Predictions of a model fitted to DFT for possibly hypothetical materials (not calculations):

Task: estimate the ML-r2SCAN result for Ag3 F7 Ge1 [Cm].
Answer: F_vib including zero-point energy at 298 K -11 meV per atom

Q: What does ML-r2SCAN+rVV10 give for Ca3Sb2SeN2 [I-4m2]?
A: The F_vib including zero-point energy at 298 K is -9 meV per atom.

Task: estimate the ML-r2SCAN result for Ge3 O4 [P4₂/mbc].
Answer: F_vib including zero-point energy at 298 K 35 meV per atom

Q: What does ML-r2SCAN give for Bi2 S1 Se2 [C2/m]?
A: The F_vib including zero-point energy at 298 K is -59 meV per atom.

Q: What does ML-r2SCAN+rVV10 give for C₂H₅LiO₂ [Pmn2₁]?
A: The F_vib including zero-point energy at 298 K is 186 meV per atom.

Task: estimate the ML-r2SCAN result for F18 Fr2 Pb3 Rb4 [P3̄m1].
Answer: F_vib including zero-point energy at 298 K -26 meV per atom

Q: What does ML-r2SCAN+rVV10 give for Al1 Sb1 Sr2 Te5 [Cmc2₁]?
A: The F_vib including zero-point energy at 298 K is -59 meV per atom.

Task: estimate the ML-r2SCAN result for Bi1 P1 S4 [P2₁/c].
Answer: F_vib including zero-point energy at 298 K -9 meV per atom

Q: What does ML-r2SCAN give for Co3 O9 Pd2 [P1̄]?
A: The F_vib including zero-point energy at 298 K is 62 meV per atom.

Task: estimate the ML-r2SCAN+U+rVV10 result for As1 B1 Br1 I1 O2 [F222].
Answer: F_vib including zero-point energy at 298 K 15 meV per atom

Q: What does ML-r2SCAN give for Y4FeMg12 [Im-3m]?
A: The F_vib including zero-point energy at 298 K is -21 meV per atom.

Task: estimate the ML-r2SCAN result for Mg1 O4 Sn1 Zr1 [C2/m].
Answer: F_vib including zero-point energy at 298 K 30 meV per atom

Q: What does ML-r2SCAN give for Al8 S9 Se3 [Pccn]?
A: The F_vib including zero-point energy at 298 K is 12 meV per atom.

Q: What does ML-r2SCAN give for Rb2Bi2(SeS3)3Cl2 [Cm]?
A: The F_vib including zero-point energy at 298 K is -35 meV per atom.

Q: What does ML-r2SCAN give for Pd15 Rh1 Y4 [P4/mmm]?
A: The F_vib including zero-point energy at 298 K is -38 meV per atom.

Q: What does ML-r2SCAN+U give for Cr1 O7 P2 Sr1 [P1̄]?
A: The F_vib including zero-point energy at 298 K is 64 meV per atom.

Q: What does ML-r2SCAN give for Be1 Ca1 N3 Sb1 [P6₃/mmc]?
A: The F_vib including zero-point energy at 298 K is 59 meV per atom.

Q: What does ML-r2SCAN give for Cd2 Cr1 Mg4 Nd3 S12 [P6₃]?
A: The F_vib including zero-point energy at 298 K is -8 meV per atom.

Q: What does ML-r2SCAN give for Fe2 Ge1 Mn1 [Fm3̄m]?
A: The F_vib including zero-point energy at 298 K is -3 meV per atom.

Q: What does ML-r2SCAN give for Ca3 Eu1 O4 [Fmmm]?
A: The F_vib including zero-point energy at 298 K is 18 meV per atom.

Task: estimate the ML-r2SCAN+rVV10 result for In5 Rb1 Te8 [I4̄m2].
Answer: F_vib including zero-point energy at 298 K -70 meV per atom

Task: estimate the ML-r2SCAN result for Na1 O7 P2 Rh1 [P2₁].
Answer: F_vib including zero-point energy at 298 K 70 meV per atom

Task: estimate the ML-r2SCAN result for Au1 C1 V2 [R3̄m].
Answer: F_vib including zero-point energy at 298 K 19 meV per atom

Task: estimate the ML-r2SCAN result for As3 B28 P24 Sb1 [P6₃].
Answer: F_vib including zero-point energy at 298 K 86 meV per atom